Surrogate-model predictions

PdCu3(110) [Pm-3m]/ZnO(11-20) [P63mc] stack
functional: ML-predicted r2SCAN+rVV10
remark: this method failed a lab check: work of separation
interface separation energy: 1.6 J/m²

NiAl(110) deposited on LaScO3(001)
functional: ML-predicted r2SCAN+rVV10
remark: this method failed a lab check: a work of adhesion's change between two substrates
work of interfacial separation per unit area: 1.5 J/m²

CaNb2O6(100) [Pbcn]/GaAs(110) [F-43m] stack
functional: ML-predicted r2SCAN+rVV10
interface separation energy: 0.4 J/m²

Ti3AlC2(0001) [P63/mmc]/MoO2(010) [P21/c] stack
functional: ML-predicted r2SCAN+rVV10
interface separation energy: 3.9 J/m²

Fm-3m YB12(110) on Pm-3m FeRh(110)
functional: ML-predicted r2SCAN+rVV10
interface separation energy: 4.6 J/m²

CuAlS2(101) [I-42d]/ZnGeP2(101) [I-42d] stack
functional: ML-predicted r2SCAN+rVV10
interface separation energy: 1.3 J/m²

LaNbO4(22-1) [C2/c]/CuRhO2(11-20) [R-3m] stack
functional: ML-predicted r2SCAN+rVV10
interface separation energy: 1.6 J/m²

I4/mmm MoSi2(001) on P63/mcm Nb5N6(10-10)
functional: ML-predicted r2SCAN+rVV10
interface separation energy: 3.2 J/m²

RuO2(110) [P42/mnm]/TmAu(110) [Pm-3m] stack
functional: ML-predicted r2SCAN+rVV10
interface separation energy: 3.8 J/m²

Y3Ge5(001) [Fdd2]/WN(10-10) [P-6m2] stack
functional: ML-predicted r2SCAN+rVV10
interface separation energy: 1.2 J/m²

Hf(0001) on LaGaO3(010) (orthorhombic perovskite structure)
functional: ML-predicted r2SCAN+rVV10
remark: this method failed a lab check: a work of adhesion's change between two substrates
work of interfacial separation per unit area: 4 J/m²

IrO2(101) [P42/mnm]/InTe(100) [Fm-3m] stack
functional: ML-predicted r2SCAN+rVV10
interface separation energy: 1.4 J/m²

P42/mnm GeO2(101) on I-42d AgGaSe2(110)
functional: ML-predicted r2SCAN+rVV10
interface separation energy: 0.8 J/m²

CaZrO3(001) [Pnma]/Cu3NbSe4(110) [P-43m] stack
functional: ML-predicted r2SCAN+rVV10
interface separation energy: 0.9 J/m²

RbTmS2(0001) [R-3m]/BiSe2(10-1) [C2/m] stack
functional: ML-predicted r2SCAN+rVV10
interface separation energy: 0.6 J/m²

BaTiO3(110) [P4mm]/Ba2ZnN2(001) [I4/mmm] stack
functional: ML-predicted r2SCAN+rVV10
interface separation energy: 0.9 J/m²